# Properties predicted by machine learning for known or invented materials (not simulated directly)

With ML-DD-r²SCANH with spin-orbit coupling, we obtain for cubic Ca2 Nb4 O18 Sr3 Te1 in Pa-3 a predicted VBM–CBM gap of 6.1 eV. Calculations on GdBiFe2O8 in F222 with ML-DFT-HSE06 yield a predicted VBM–CBM gap of 1.5 eV. Calculations on monoclinic Br7 Mg1 Mn1 Pt1 in P2_1/m with ML-DFT-HSE06 yield a predicted VBM–CBM gap of 1.9 eV. With ML-DFT-HSE06, we obtain for RbIn2VO6 in C2/c a predicted VBM–CBM gap of 4.1 eV. With ML-DFT-HSE06, we obtain for triclinic Cu1 Fe2 Mo3 O12 in P-1 a predicted VBM–CBM gap of 1.4 eV. Calculations on tetragonal Ag1 F6 Rh1 Sr1 in P4_2nm with ML-DFT-HSE06 yield a predicted VBM–CBM gap of 3.9 eV. With ML-DFT-HSE06, we obtain for cubic Cl6 Ge1 Zn1 in Fm-3m a predicted VBM–CBM gap of 2.3 eV. With ML-DFT-HSE06, we obtain for triclinic Ba2 Lu1 Np1 O6 in P-1 a predicted VBM–CBM gap of 3.0 eV.